Learned estimates of DFT results for real and hypothetical materials

When In$_{2}$O$_{3}$-B$_{2}$O$_{3}$-MgO glass (molar ratio 57.9:29:13.1) is calculated with ML-r2SCAN with HSE06's shift (remark: a learned potential made the glass; this method failed a lab check), the predicted Tauc band gap is 2.93 eV.
We ran ML-r2SCAN with HSE06's shift on amorphous Hf91Si9 oxynitride with 50% N (remark: a learned potential made the glass; this method failed a lab check) and found that its predicted Tauc band gap is 3.32 eV.
We ran ML-r2SCAN with HSE06's shift on TiO$_{2}$-HfO$_{2}$ glass (molar ratio 75:25) (remark: a learned potential made the glass; this method failed a lab check) and found that its predicted Tauc band gap is 4.08 eV.
When amorphous Al81Si19 oxynitride with 9% N is calculated with ML-r2SCAN with HSE06's shift (remark: a learned potential made the glass; this method failed a lab check), the predicted Tauc band gap is 5.49 eV.
We ran ML-r2SCAN with HSE06's shift on Si$_{0.67}$Al$_{0.23}$Zr$_{0.1}$O$_{0.94}$N$_{0.63}$ glass (remark: a learned potential made the glass; this method failed a lab check) and found that its predicted Tauc band gap is 4.03 eV.
When amorphous Si82La12Al6 oxynitride with 62% N is calculated with ML-r2SCAN with HSE06's shift (remark: a learned potential made the glass; this method failed a lab check), the predicted Tauc band gap is 4.72 eV.
We ran ML-r2SCAN with HSE06's shift on B$_{2}$O$_{3}$-La$_{2}$O$_{3}$-Al$_{2}$O$_{3}$ glass (molar ratio 71:20:9) (remark: a learned potential made the glass; this method failed a lab check) and found that its predicted Tauc band gap is 6.72 eV.
We ran ML-r2SCAN with HSE06's shift on non-crystalline Ga$_{85}$Sn$_{15}$ (remark: a learned potential made the glass; this method failed a lab check) and found that its predicted Tauc band gap is 0.79 eV.
We ran ML-r2SCAN with HSE06's shift on Ge$_{54}$S$_{25}$Te$_{21}$ glass (remark: a learned potential made the glass; this method failed a lab check) and found that its predicted Tauc band gap is 0.47 eV.
We ran ML-r2SCAN with HSE06's shift on TeO$_{2}$-ZnO-HfO$_{2}$ glass (molar ratio 60:20:20) (remark: a learned potential made the glass; this method failed a lab check) and found that its predicted Tauc band gap is 3.79 eV.
When amorphous Si90W10 oxide is calculated with ML-r2SCAN with HSE06's shift (remark: a learned potential made the glass; this method failed a lab check), the predicted Tauc band gap is 5.25 eV.
We ran ML-r2SCAN with HSE06's shift on amorphous Hf54Y37Ti9 oxide (remark: a learned potential made the glass; this method failed a lab check) and found that its predicted Tauc band gap is 4.52 eV.
We ran ML-r2SCAN with HSE06's shift on Al$_{0.46}$Y$_{0.34}$Hf$_{0.2}$O$_{0.69}$N$_{0.61}$ glass (remark: a learned potential made the glass; this method failed a lab check) and found that its predicted Tauc band gap is 3.75 eV.
When Se$_{47}$P$_{42}$Te$_{11}$ glass is calculated with ML-r2SCAN with HSE06's shift (remark: a learned potential made the glass; this method failed a lab check), the predicted Tauc band gap is 1.34 eV.
We ran ML-r2SCAN with HSE06's shift on S$_{61}$Se$_{23}$Ga$_{16}$ glass (remark: a learned potential made the glass; this method failed a lab check) and found that its predicted Tauc band gap is 1.67 eV.
We ran ML-r2SCAN with HSE06's shift on Si$_{0.86}$B$_{0.08}$Mg$_{0.06}$O$_{0.8}$N$_{0.74}$ glass (remark: a learned potential made the glass; this method failed a lab check) and found that its predicted Tauc band gap is 5.11 eV.
We ran ML-r2SCAN with HSE06's shift on amorphous Si86Sc14 oxynitride with 31% N (remark: a learned potential made the glass; this method failed a lab check) and found that its predicted Tauc band gap is 4.89 eV.
We ran ML-r2SCAN with HSE06's shift on HfO$_{2}$-Lu$_{2}$O$_{3}$ glass (molar ratio 78.8:21.2) (remark: a learned potential made the glass; this method failed a lab check) and found that its predicted Tauc band gap is 5.48 eV.
When Sb$_{47}$S$_{28}$Se$_{17}$As$_{8}$ glass is calculated with ML-r2SCAN with HSE06's shift (remark: a learned potential made the glass; this method failed a lab check), the predicted Tauc band gap is 0.90 eV.
We ran ML-r2SCAN with HSE06's shift on amorphous B14Sb86 (remark: a learned potential made the glass; this method failed a lab check) and found that its predicted Tauc band gap is 0.52 eV.
We ran ML-r2SCAN with HSE06's shift on TiO$_{2}$-Ta$_{2}$O$_{5}$-BaO glass (molar ratio 69.8:18.3:11.8) (remark: a learned potential made the glass; this method failed a lab check) and found that its predicted Tauc band gap is 4.21 eV.
We ran ML-r2SCAN with HSE06's shift on Si$_{0.71}$La$_{0.29}$O$_{0.69}$N$_{0.78}$ glass (remark: a learned potential made the glass; this method failed a lab check) and found that its predicted Tauc band gap is 4.41 eV.
We ran ML-r2SCAN with HSE06's shift on Y$_{2}$O$_{3}$-Al$_{2}$O$_{3}$ glass (molar ratio 72:28) (remark: a learned potential made the glass; this method failed a lab check) and found that its predicted Tauc band gap is 5.44 eV.
We ran ML-r2SCAN with HSE06's shift on amorphous Si36P13Se51 (remark: a learned potential made the glass; this method failed a lab check) and found that its predicted Tauc band gap is 2.14 eV.